Surrogate-model predictions

crystal; method; remark; work of separation [J/m2]
Fm-3m Ir(100) on I4/mmm WSi2(001); estimated r2SCAN+rVV10; -; 5.36
hexagonal AuSn (0001)/tetragonal trinickel phosphide (110) stack; estimated r2SCAN+rVV10; -; 2.09
P4/nmm ZrS(001) on Pm-3m LuMg(110); estimated r2SCAN+rVV10; -; 1.58
cubic ruthenium monosilicide (100)/orthorhombic SrCaSi (100) stack; estimated r2SCAN+rVV10; -; 1.89
CaCu5-type YCo5 (11-21)/hexagonal magnesium (10-10) stack; estimated r2SCAN+rVV10; -; 2.64
Cu3Au-type NbIr3 (110)/cubic magnesium aluminate (110) stack; estimated r2SCAN+rVV10; this method failed a lab check: work of separation; 2.13
tetragonal Pd4Se (100)/hexagonal rhenium (10-11) stack; estimated r2SCAN+rVV10; -; 5.14
cubic TaIr3 (111)/cubic calcium (100) stack; estimated r2SCAN+rVV10; -; 2.62
gold (111)/hafnium oxide (111) (baddeleyite structure); estimated r2SCAN+rVV10; this method failed a lab check: a work of adhesion's change between two substrates; 0.68
cubic cobalt aluminide (110)/B1 cadmium oxide (100) stack; estimated r2SCAN+rVV10; this method failed a lab check: work of separation; 1.6
Pm-3m LaAlO3(110) on Pnnm OsSb2(110); estimated r2SCAN+rVV10; -; 0.62
face-centered cubic aluminum (111)/cubic silver oxide (100) stack; estimated r2SCAN+rVV10; this method failed a lab check: work of separation; 2.96
tetragonal tantalum dioxide (100)/tetragonal CuAu (001) stack; estimated r2SCAN+rVV10; -; 1.69
AgMg(110) on Y2SiO5(001) (X2 oxyorthosilicate structure); estimated r2SCAN+rVV10; this method failed a lab check: a work of adhesion's change between two substrates; 0.94
hexagonal thulium (10-10)/cubic tetrairon nitride (111) stack; estimated r2SCAN+rVV10; -; 3.63
tetragonal tantalum arsenide (001)/tetragonal copper dialuminide (110) stack; estimated r2SCAN+rVV10; -; 3.31
cubic niobium-germanium (100)/rhombohedral LiPb (01-12) stack; estimated r2SCAN+rVV10; -; 2.03
cubic LuMg (100)/MgCu2-type YNi2 (100) stack; estimated r2SCAN+rVV10; -; 3.32
B1 sodium hydride (100)/polar orthorhombic zirconia (100) stack; estimated r2SCAN+rVV10; -; 0.68
orthorhombic lanthanum gallate (001)/cubic gallium nitride (110) stack; estimated r2SCAN+rVV10; -; 2.49
Fd-3m LuRh2(100) on P63/mmc WS2(0001); estimated r2SCAN+rVV10; this method failed a lab check: work of separation; 1.36
Pm-3m TiIr3(100) on I4/mmm K2HgO2(001); estimated r2SCAN+rVV10; this method failed a lab check: work of separation; 0.66
body-centered cubic tungsten (110)/CdI2-type palladium ditelluride (0001) stack; estimated r2SCAN+rVV10; -; 2.43
cubic tantalum carbide (100)/tetragonal barium orthoplumbate (001) stack; estimated r2SCAN+rVV10; this method failed a lab check: work of separation; 2.33